{"formula": "Hf8Sn", "sg": "I4/mmm", "xc": "ML-r2SCAN+rVV10", "shear modulus [GPa]": 53}
{"formula": "YIn5Ir", "sg": "Cmcm", "xc": "ML-r²SCAN", "shear modulus [GPa]": 36}